calcium cyanamide (11-20) surface (R-3c), from the bulk band edges by ML-DFT-r2SCAN => ionization energy 4.90 eV
ordered Mg0.5Zn0.5O (11-20) surface (P3m1), from the bulk band edges by ML-DFT-HSE06 => ionization energy 6.53 eV
Zr2HfN4 (0001) surface (R-3m), from the bulk band edges by ML-DFT-HSE06 => ionization energy 6.42 eV
AlMgBa2N3 (110) surface (P-1), from the bulk band edges by ML-DFT-HSE06 => ionization energy 2.26 eV
Ca3InP3 (Pnma), (101) surface, from the bulk band edges by ML-DFT-HSE06 => ionization energy 3.19 eV
Si4B2RuF2 (0001) surface (P3m1), from the bulk band edges by ML-DFT-HSE06 => ionization energy 6.35 eV
Pa2O5H2 (112) surface (C2/m), from the bulk band edges by ML-r²SCAN+U+rVV10 => ionization energy 6.11 eV
TaNbO5 (101) surface (Pnma), from the bulk band edges by ML-DFT-HSE06 => ionization energy 9.57 eV
Ra2GePd4S10 (P21/m), (10-2) surface, from the bulk band edges by ML-DFT-HSE06 => ionization energy 5.50 eV
Cu3(AsO4)2 (P21/c), (010) surface, from the bulk band edges by ML-DFT-HSE06 => ionization energy 8.17 eV
FrOF (11-24) surface (P-6), from the bulk band edges by ML-DFT-r2SCAN => ionization energy 4.32 eV
CuKCO3 (111) surface (Ibca), from the bulk band edges by ML-DFT-HSE06 => ionization energy 5.31 eV
Sc2Ba3O5Te (215) surface (P4/mmm), from the bulk band edges by ML-DFT-HSE06 => ionization energy 3.27 eV
AlHgCsSe3 (100) surface (P2_1/c), from the bulk band edges by ML-DFT-r2SCAN => ionization energy 4.86 eV
ordered Mg0.25Zn0.75Se (102) surface (I-42m), from the bulk band edges by ML-DFT-HSE06 => ionization energy 6.44 eV
In3CuP2Te2 (001) surface (P-4m2), from the bulk band edges by ML-DFT-HSE06 => ionization energy 5.09 eV
strontium orthotellurate (210) surface (Pa-3), from the bulk band edges by ML-DFT-r2SCAN => ionization energy 5.11 eV
LiB4CuO8 (110) surface (Cmmm), from the bulk band edges by ML-DFT-HSE06 => ionization energy 8.72 eV
ordered Mg3Sb1.5P0.5 (010) surface (P2_1/c), from the bulk band edges by ML-DFT-HSE06 => ionization energy 4.54 eV
SrHfGe3O9 (P-6c2), (0001) surface, from the bulk band edges by ML-DFT-r2SCAN => ionization energy 4.74 eV
magnesium fluoride (100) surface (Pnma), from the bulk band edges by ML-DFT-HSE06 => ionization energy 11.24 eV
TaY3O7 (001) surface (P-1), from the bulk band edges by ML-DFT-HSE06 => ionization energy 6.40 eV
Mo3Nb2O14 (101) surface (Cm), from the bulk band edges by ML-DFT-HSE06 => ionization energy 8.90 eV
PbSe (Fm-3m), (111) surface, from the bulk band edges by ML-DFT-HSE06 => ionization energy 4.01 eV
lithium zinc iodide (001) surface (P2_1/m), from the bulk band edges by ML-DFT-HSE06 => ionization energy 6.78 eV
Mg2Ge7O16 (P-4b2), (100) surface, from the bulk band edges by ML-DFT-HSE06 => ionization energy 9.37 eV
MnPt2S4 (P2/m), (001) surface, from the bulk band edges by ML-DFT-HSE06 => ionization energy 5.43 eV
CeS2 (Cc), (010) surface, from the bulk band edges by ML-DFT-HSE06 => ionization energy 5.67 eV
trimagnesium phosphate (001) surface (C2/c), from the bulk band edges by ML-DFT-HSE06 => ionization energy 8.87 eV
NbMg2N3 (010) surface (Cmc2_1), from the bulk band edges by ML-DFT-HSE06 => ionization energy 5.21 eV
ordered Mg0.5Hg0.5S (001) surface (P-4m2), from the bulk band edges by ML-DFT-r2SCAN => ionization energy 6.18 eV
PbHfB2O6 (10-17) surface (R-3), from the bulk band edges by ML-DFT-HSE06 => ionization energy 7.50 eV